# Properties predicted by machine learning for materials that may not exist

ML-r2SCAN+rVV10 predicts that CdTe2O5 (P21/c) has an incompressibility of 40 GPa.

ML-r2SCAN predicts that a (201̄) slab of CsRbCO₃ (C2/c, #15) has a specific surface energy of 0.3 J/m².

ML-r2SCAN and r2SCAN+rVV10 predicts that AsS (R3m, #160) has a total (electronic + ionic) dielectric constant of 10.

ML-r2SCAN predicts that KPO₃ (Pbcm, #57) has an average electron effective mass of 0.5 m_e.

ML-r2SCAN gives I in Ag at 400 K a GB segregation free energy of -0.7 eV.

ML-PBEsol predicts that SrCl₂·2H₂O (C2/c, #15) has a total (electronic + ionic) dielectric constant of 8.

ML-r2SCAN with HSE06 band edges gives the interface between PtBi₂ and Si(100), with interfacial Be (remark: this method failed a lab check) a Schottky barrier Φ_n of 0.7 eV.

ML-r2SCAN gives LaPdSb₂Zn (I4/mmm, #139) an incompressibility of 78 GPa.